tetragonal Fe4 Ga8 Lu1 [No. 139] by ML-r²SCAN => K0 111 GPa
monoclinic Cu1 Ga3 Sr3 [No. 12] by ML-r²SCAN => K0 35.8 GPa